| crystal | method | remark | Vth change [V] |
|---|---|---|---|
| SiO2/HfO2 (amorphous, oxide dipole layer with Gd/Pa = 50/50) | ML-r2SCAN meta-GGA | a learned potential made the glass; this method failed a lab check; the HfO2 is largely crystalline | -0.219 |